Crystal  Space group  Theory  Predicted band-gap energy [eV]
O10H8Br2N2Pd  C2/c  ML-HSE06  4.00